Estimated by a model fitted to DFT

A complex of a vacancy on the Ga site and a Li interstitial in wurtzite GaN was studied in surrogate HSE06, where its binding energy (attraction positive) for v_Ga(-1) + Li_i(+1) → v_Ga–Li_i(0) equals 1.84 eV.

An interstitial N atom directly beside a single Sn atom replacing In in CuAu-I ordered InGaAs2 [P-4m2] (an ordered alloy) was studied in surrogate HSE06, where its energy gain upon Sn_In(+1) + N_i(-1) → Sn_In–N_i(0) equals 0.63 eV.

A single Cu interstitial paired with substitutional Na on the Ca site at nearest-neighbour distance in α-CaF2 was studied in ML-estimated HSE06, where its charge-conserving binding energy for Na_Ca(0) + Cu_i(+2) → Na_Ca–Cu_i(+2) equals 1.47 eV.

A complex of Be substituting for Hf and Lu in place of one Hf atom in monoclinic HfO2 was studied in surrogate HSE06, where its stabilization energy of the pair in Be_Hf(-2) + Lu_Hf(-1) → Be_Hf–Lu_Hf(-3) equals -0.15 eV.

A F atom at an interstitial site beside C on the As site in zinc-blende GaAs was studied in estimated HSE06, where its stabilization energy of the pair in C_As(-1) + F_i(-1) → C_As–F_i(-2) equals -0.27 eV.

Within ML-estimated HSE06, substitutional Be on the Si site paired with one Ga atom in place of a host Si atom at nearest-neighbour distance in alpha-quartz SiO2 is found to have a fixed-charge binding energy (q = -1) of 0.93 eV.

Within ML-HSE06, a complex of Y at a site normally held by Zr and a single Sc atom replacing Zr at nearest-neighbour separation in HfZrO4 [Pc] (an ordered alloy) is found to have a binding energy of the 0 complex of 0.9 eV.

P on S's site next to Te on S's site in bulk 2H-WS2 was studied in ML-estimated HSE06, where its binding energy associated with P_S(0) + Te_S(0) → P_S–Te_S(0) equals 0.08 eV.